Approximate values from a learned model for known or invented materials (not simulated directly):

| compound | space group | case | method | remark | acceptor level (0/-1) above E_v [eV] |
|---|---|---|---|---|---|
| lanthanum diarsenide (LaAs2) | #14 | N at the As position | ML-DD-RSH-CAM | further charges may be stable | 0.34 |
| NiAu2F8 | #14 | F vacancy | ML-DD-RSH-CAM | further charges may be stable | 6.01 |
| Zn2TeS | Cm | Al on Zn's site | ML-hybrid DFT (HSE06) | further charges may be stable | 2.19 |
| YSc2N3 | #164 | Pd at the Sc position | ML-r²SCAN with HSE06 band edges | further charges may be stable | 0.56 |
| Ag2B2Se3S | P321 | Se vacancy | ML-r²SCAN+rVV10 with HSE06 band edges | further charges may be stable | 1.43 |
| Mg2ZnP2 | #156 | Li at the Zn position | ML-DD-RSH-CAM | further charges may be stable | 0.00 |
| Y6WO12 | R-3 | interstitial H | ML-hybrid DFT (HSE06) | further charges may be stable | 3.99 |
| Na5Nd4Ge4O16F | #82 | Ru at the Nd position | ML-r²SCAN with HSE06 band edges | further charges may be stable; 4f levels left out | 3.87 |
| CaH2P2O7 | C2/c | Cl on O's site | ML-r²SCAN with HSE06 band edges | further charges may be stable | 4.59 |
| ZnAlAsTe | #160 | Ga at the Al position | ML-r²SCAN+rVV10 with HSE06 band edges | further charges may be stable | 2.13 |
| CdGaSbSe | #160 | Li at the Cd position | ML-DD-RSH-CAM | further charges may be stable | 0.00 |
| actinium(III) chloride (AcCl3) | #176 | Zr at the Ac position | ML-r²SCAN+rVV10 with HSE06 band edges | further charges may be stable | 5.10 |
| potassium metatitanate (K2TiO3) | #62 | Ti vacancy | ML-hybrid DFT (HSE06) | further charges may be stable | 2.54 |
| boron monophosphide (BP) | #216 | P vacancy | ML-DD-RSH-CAM | further charges may be stable | 1.29 |
| yttrium pentaphosphide (YP5) | #11 | C at the P position | ML-hybrid DFT (HSE06) | further charges may be stable | 0.25 |
| GaAlO3 | C2/m | In on Ga's site | ML-DD-RSH-CAM | further charges may be stable | 6.58 |